Estimated by a model fitted to DFT

| compound | symmetry | case | theory | remark | result |
|---|---|---|---|---|---|
| beta-Ga2O3 | C2/m | interstitial C next to interstitial Cu | estimated hybrid DFT (HSE06) | - | binding energy of the complex for C<sub>i</sub><sup>×</sup> + Cu<sub>i</sub><sup>•</sup> -> (C<sub>i</sub>–Cu<sub>i</sub>)<sup>•</sup> (isolated defects minus complex) 0.66 eV |
| anatase TiO2 | I41/amd | interstitial Cl next to interstitial N | ML-hybrid DFT (HSE06) | - | binding energy of the complex for Cl<sub>i</sub><sup>•</sup> + N<sub>i</sub><sup>•••</sup> -> (Cl<sub>i</sub>–N<sub>i</sub>)<sup>••••</sup> (isolated defects minus complex) 0.18 eV |
| hexagonal La<sub>2</sub>O<sub>3</sub> | #164 | Ga–Ag defect pair (Ga<sub>La</sub>–Ag<sub>La</sub>) | estimated hybrid DFT (HSE06) | shallow levels aren't counted | E<sub>c</sub> − ε(2-/4-) 0.77 eV |
| diamond cubic Si | Fd-3m | Ag on Si's site next to Bi on Si's site | surrogate hybrid DFT (HSE06) | shallow levels aren't counted | ε(+/0) − E<sub>v</sub> 0.33 eV |
| C | Fd-3m | Ga on C's site next to interstitial N | surrogate hybrid DFT (HSE06) | - | binding energy of the complex for Ga<sub>C</sub>′ + N<sub>i</sub>′ -> (Ga<sub>C</sub>–N<sub>i</sub>)′′ (isolated defects minus complex) -0.57 eV |
| HfO2 | P21/c | Se migration by the interstitial mechanism, monoclinic, charge +6 | ML-predicted hybrid DFT (HSE06) | - | migration barrier 2.75 eV |
| bixbyite In<sub>2</sub>O<sub>3</sub> | #206 | diffusion of In-site C via In vacancies, q=-2 | ML-predicted DFT (r2SCAN) | - | migration barrier 2.59 eV |
| 2H-WSe2 | P63/mmc | B on W's site next to F on Se's site | surrogate hybrid DFT (HSE06) | - | binding energy of the complex for Fermi energy at the valence band edge (isolated defects minus complex) 0.84 eV |
| 4H-SiC | #186 | diffusion of Si-site F via Si vacancies, q=-1 | ML-DFT (r2SCAN) | - | migration barrier 5.12 eV |
| CdTe | - | H–Mg defect pair (H<sub>i</sub>–Mg<sub>Cd</sub>) | ML-predicted hybrid DFT (HSE06) | - | binding energy of the complex for Mg<sub>Cd</sub><sup>×</sup> + H<sub>i</sub><sup>•</sup> -> (Mg<sub>Cd</sub>–H<sub>i</sub>)<sup>•</sup> (isolated defects minus complex) 0.17 eV |
| sinoite (Si<sub>2</sub>N<sub>2</sub>O) | - | W–F defect pair (W<sub>Si</sub>–F<sub>N</sub>) | estimated hybrid DFT (HSE06) | shallow levels aren't counted | ε(0/-) − E<sub>v</sub> 4.95 eV |
| AlN | - | Ti–Sr defect pair (Ti<sub>Al</sub>–Sr<sub>Al</sub>) | ML-hybrid DFT (HSE06) | - | binding energy of the complex for Sr<sub>Al</sub>′ + Ti<sub>Al</sub><sup>•</sup> -> (Sr<sub>Al</sub>–Ti<sub>Al</sub>)<sup>×</sup> (isolated defects minus complex) 0.84 eV |
| α-Al<sub>2</sub>O<sub>3</sub> | - | C–Be defect pair (C<sub>i</sub>–Be<sub>Al</sub>) | ML-estimated hybrid DFT (HSE06) | - | binding energy of the complex for Be<sub>Al</sub>′ + C<sub>i</sub><sup>×</sup> -> (Be<sub>Al</sub>–C<sub>i</sub>)′ (isolated defects minus complex) 0.83 eV |
| alpha-quartz GeO<sub>2</sub> | - | H–Ag defect pair (H<sub>i</sub>–Ag<sub>Ge</sub>) | ML-hybrid DFT (HSE06) | - | binding energy of the complex for Fermi energy at the conduction band edge (isolated defects minus complex) 1.9 eV |
| α-quartz SiO<sub>2</sub> | - | Na–Cu defect pair (Na<sub>i</sub>–Cu<sub>i</sub>) | ML-predicted hybrid DFT (HSE06) | shallow levels aren't counted | ε(3+/2+) − E<sub>v</sub> 0.91 eV |
| GaN | P63mc | Cl migration by the vacancy mechanism, wurtzite, on N's site, paired with a vacancy of N, charge +3 | estimated DFT (r2SCAN) | - | migration barrier 3.9 eV |
| Al | - | O hopping between interstitial positions | ML-estimated DFT (r2SCAN) | - | migration barrier 0.88 eV |
| Ge | - | N–Al defect pair (N<sub>i</sub>–Al<sub>Ge</sub>) | ML-estimated hybrid DFT (HSE06) | shallow levels aren't counted | E<sub>c</sub> − ε(0/-) 0.03 eV |
| wurtzite BeO | #186 | N–Mg defect pair (N<sub>O</sub>–Mg<sub>Be</sub>) | ML-predicted hybrid DFT (HSE06) | shallow levels aren't counted | E<sub>c</sub> − ε(0/-) 6.53 eV |
| GaAs | - | C hopping between interstitial positions, q=+2 | ML-estimated DFT (r2SCAN) | - | migration barrier 0.88 eV |
| ordered Hf<sub>0.5</sub>Zr<sub>0.5</sub>O<sub>2</sub> | #7 | Zn–Al defect pair (Zn<sub>Hf</sub>–Al<sub>Zr</sub>), an ordered alloy | ML-hybrid DFT (HSE06) | - | binding energy of the complex for Al<sub>Zr</sub><sup>×</sup> + Zn<sub>Hf</sub><sup>×</sup> -> (Al<sub>Zr</sub>–Zn<sub>Hf</sub>)<sup>×</sup> (isolated defects minus complex) 1.11 eV |
| Y2O3 | Ia-3 | Ni migration by the vacancy mechanism, bixbyite, on Y's site, paired with a vacancy of Y, charge -2 | ML-estimated DFT (r2SCAN) | - | migration barrier 2.49 eV |
| zircon (ZrSiO<sub>4</sub>) | - | vacancy–O defect pair (V<sub>Si</sub>–O<sub>Si</sub>) | surrogate hybrid DFT (HSE06) | shallow levels aren't counted | ε(0/-) − E<sub>v</sub> 2.5 eV |
| tetragonal SnO | - | Y–Al defect pair (Y<sub>Sn</sub>–Al<sub>Sn</sub>) | ML-predicted hybrid DFT (HSE06) | - | binding energy of the complex for Al<sub>Sn</sub>′ + Y<sub>Sn</sub><sup>•</sup> -> (Al<sub>Sn</sub>–Y<sub>Sn</sub>)<sup>×</sup> (isolated defects minus complex) 0.34 eV |